Machine-learning estimates, not calculations

- SiGe (F-43m), -1 state of diffusing Al interstitials, ordered zinc-blende: ML-r2SCAN migration enthalpy 1.12 eV